Surrogate-model predictions

polar orthorhombic HfO2, In on Hf's site next to Li on Hf's site by ML-HSE06 (remark: shallow levels aren't counted) -> +1/0 level below the conduction band minimum 5.44 eV
diamond cubic Si, S_Si-Cr_i pair by surrogate HSE06 (remark: shallow levels aren't counted) -> transition level below conduction band (+1/0) 0.17 eV